ML-DFT-r2SCAN gives CaV2O6 [C2/m] an electronic permittivity by r2SCAN of 3.80.
ML-r2SCAN+rVV10 predicts that B18H15C18N4F15 [P-1] has a hole mass of 2.15 m_e.